Estimated by a model fitted to DFT

ML-estimated r2SCAN+rVV10 gives P63/mmc Er(10-10) on Pm-3m VIr3(111) a W_sep of 4.25 J/m^2.

ML-estimated r2SCAN+rVV10 gives the trigonal V6C5(0001)/trigonal Sm2O2S(0001) interface (remark: this method failed a lab check: work of separation) a W_sep of 2.29 J/m^2.

ML-estimated r2SCAN+rVV10 predicts that the hexagonal V2AlC(0001)/CaCu5-type ThIr5(10-10) interface has a W_sep of 5.54 J/m^2.

ML-estimated r2SCAN+rVV10 gives the cubic MgAu(110)/tetragonal InGaAs2(112) [zincblende (110)] interface (remark: this method failed a lab check: work of separation) a W_sep of 1.23 J/m^2.